Surrogate-model predictions

- ZnTe (space group F-43m), Sr migration by the vacancy mechanism, zinc-blende, on Zn's site, paired with a vacancy of Zn, charge -2: ML-predicted r²SCAN migration barrier 1.62 eV
- alpha-quartz O2Si (space group P3221), I(O)–Cr(i) pair: ML-predicted HSE06 (remark: shallow levels aren't counted) (+/0) thermodynamic transition level above the valence band edge 5.78 eV
- hexagonal GaN, Si(Ga)–V(Ga) pair: ML-estimated HSE06 pair binding energy for (Si(Ga)-V(Ga))′ from Si(Ga)• + V(Ga)′′ (> 0 is attractive) 1.23 eV
- theta-Al2O3 (space group C2/m), Ca on Al's site next to Ga on O's site: estimated HSE06 (remark: shallow levels aren't counted) (0/-) thermodynamic transition level above the valence band edge 4.1 eV
- rhombohedral FOY, Hf(i) diffusion, charge state 0: estimated HSE06 migration barrier 1.87 eV
- monoclinic ZrO2 (space group P21/c), In on Zr's site next to P on O's site: estimated HSE06 (remark: shallow levels aren't counted) (2+/2-) thermodynamic transition level above the valence band edge 2.78 eV
- tetragonal rutile O2Sn, Ta(Sn)–Fe(i) pair: estimated HSE06 pair binding energy for (Ta(Sn)-Fe(i))•••• from Ta(Sn)• + Fe(i)••• (> 0 is attractive) -1.05 eV
- β-N4Si3, P(i) diffusion, charge state +3: estimated r²SCAN migration barrier 0.85 eV
- monoclinic HfO2, K(Hf)–Mg(Hf) pair: ML-estimated HSE06 pair binding energy for neutral defects (> 0 is attractive) 1.7 eV
- 2H-WSe2 (space group P63/mmc), Mo on W's site next to interstitial F: ML-estimated HSE06 pair binding energy for (Mo(W)-F(i))′ from Mo(W)× + F(i)′ (> 0 is attractive) -0.08 eV
- zinc-blende ZnSe (space group F-43m), Al on Zn's site next to W on Zn's site: ML-predicted HSE06 (remark: shallow levels aren't counted) (2+/+) thermodynamic transition level above the valence band edge 1.22 eV
- w-AlN, Sn(Al)–Ti(Al) pair: surrogate HSE06 pair binding energy for (Sn(Al)-Ti(Al))′′ from Sn(Al)′ + Ti(Al)′ (> 0 is attractive) 0.23 eV
- rock salt NTi, V(Ti)-mediated H(Ti) diffusion: ML-r²SCAN migration barrier 2.81 eV
- β-Ga2O3 (space group C2/m), C(O)–Fe(Ga) pair: ML-estimated HSE06 (remark: shallow levels aren't counted) (5+/4+) thermodynamic transition level above the valence band edge 0.83 eV
- bixbyite In2O3 (space group Ia-3), Zr(In)–In(i) pair: ML-estimated HSE06 (remark: shallow levels aren't counted) (4+/2+) thermodynamic transition level above the valence band edge 2.08 eV
- bromellite (BeO), In(Be)–V(Be) pair: surrogate HSE06 pair binding energy for (In(Be)-V(Be))× from In(Be)• + V(Be)′ (> 0 is attractive) 1.41 eV